| compound | space group | system | theory | remark | result |
|---|---|---|---|---|---|
| Sr₂ScGaS₅ | Cmc2₁ | substitutional F on the S site | ML-r2SCAN with HSE06 band edges | further charges may be stable | transition level above valence band (+1/0) 2.79 eV |
| Nb3Sb2Te5 | I-43m | C on Te's site | ML-r2SCAN with HSE06 band edges | further charges may be stable | transition level above valence band (0/-1) 0.76 eV |